A fitted model's guesses.

formula	symmetry	system	method	result
Os1 Pt2	#10	(001) slab	ML-RPBE	adsorption energy of atomic hydrogen at the GGA-RPBE level -0.24 eV
Ag12Zn3Ga	P4/mmm	(001) surface	ML-r2SCAN meta-GGA	r2SCAN Ead(H₂O) -0.33 eV
ordered CeTe₀.₇₅Se₀.₂₅	#166	(011̄8) slab	ML-r2SCAN meta-GGA	r2SCAN Ead(CO) -1.33 eV
CuInGeS4	I-4	(110) surface	an ML model of the study of adsorption in HSE06+D4 (starting from r2SCAN's structures)	S* adsorption energy ΔE_ads (hybrid DFT, HSE06+D4) 0.22 eV
Ga1 Mn7 N2	#123	(102) slab	an ML model of the study of adsorption in HSE06+D4 (starting from r2SCAN's structures)	E_ads of OH (HSE06+D4) -1.11 eV
C4 Ir6 Sr1	#191	(101̄0) slab	ML-RPBE	adsorption energy of atomic carbon at the GGA-RPBE level 1.87 eV
YFe14Sn2IrPt6	Cmce	(021) surface	ML-RPBE	ΔE_ads(CH₃) at the RPBE level 0.48 eV
Ir10Y2Au16Be12Cd2Zn3	Cm	(010) surface	ML-RPBE	adsorption energy of atomic nitrogen at the GGA-RPBE level 1.26 eV
Pr3VO7	P63	(10-10) surface	an ML model of the study of adsorption in HSE06 (starting from r2SCAN's structures)	HSE06 adsorption energy of H₂O -1.00 eV
Cs1 Pb1 Sb1 Zn1	#139	(001) slab	ML-r2SCAN meta-GGA	r2SCAN Ead(CO) -0.25 eV
Ag1 As1 Rh1	#198	(110) slab	ML-RPBE	ΔE_ads(CO) at the RPBE level -1.26 eV
ordered MgBe₂Si₁.₅Ge₁.₅Sb₆	#2	(101) slab	ML-RPBE	adsorption energy of atomic hydrogen at the GGA-RPBE level -0.20 eV
NaAsSn	Pnma	(101) surface	an ML model of the study of adsorption in HSE06 (starting from r2SCAN's structures)	HSE06 adsorption energy of NH₃ -0.51 eV
In6 Mg1 Sn5	#65	(010) slab	ML-r2SCAN meta-GGA	r2SCAN Ead(COOH) -0.36 eV
Ga1 Ge1 Mn1 O5	#58	(101) slab	an ML model of the study of adsorption in HSE06+D4 (starting from r2SCAN's structures)	E_ads of OH (HSE06+D4) 1.43 eV
Cd1 Ni6 Sb1	#187	(112̄3) slab	ML-r2SCAN meta-GGA	r²SCAN adsorption energy of H -0.82 eV
Co1 Ni1 Zn4	#65	(010) slab	an ML model of the study of adsorption in HSE06+D4 (starting from r2SCAN's structures)	H* adsorption energy ΔE_ads (hybrid DFT, HSE06+D4) -0.24 eV
Ag3 Bi1 S4	#31	(010) slab	ML-RPBE	adsorption energy of atomic nitrogen at the GGA-RPBE level 1.97 eV
NbPdZn	Cmcm	(001) surface	an ML model of the study of adsorption in HSE06+D4 (starting from r2SCAN's structures)	E_ads of CO (HSE06+D4) -1.55 eV
RbCuHfSe3	P21/m	(001) surface	ML-RPBE	ΔE_ads(CO) at the RPBE level -0.41 eV
B2 Zr3	#127	(201) slab	ML-RPBE	adsorption energy of atomic hydrogen at the GGA-RPBE level -1.09 eV
Ge1 O4 Zr1	#82	(100) slab	ML-r2SCAN meta-GGA	r2SCAN Ead(NH₃) -1.47 eV
Al5 Ir4 O20 Rh6	#10	(001) slab	ML-RPBE	adsorption energy of atomic chlorine at the GGA-RPBE level -0.65 eV
Mn2 Os3 Ta2 Ti2	#140	(310) slab	ML-r2SCAN meta-GGA	r2SCAN Ead(H₂O) -1.01 eV